RhSnTe₄ in C2/m by ML-r²SCAN -> resistivity at 300 K 60 μΩ cm
Sr₃O₂Si₂ in Immm by ML-r²SCAN -> resistivity at 300 K 54 μΩ cm